Predictions of a model fitted to DFT

With ML-r2SCAN, we obtain for the Al–Ti exchange defect in Ga₂AlTiSc₂Si₆ (#225) (charge: 0) an antisite pair formation energy (nearby sites) of 1.05 eV.

With ML-r²SCAN+rVV10, we obtain for the Zr–Ca exchange defect in Zr₅Ca₃S₁₂ (#230) (charge: 0) an antisite pair formation energy (nearby sites) of 0.79 eV.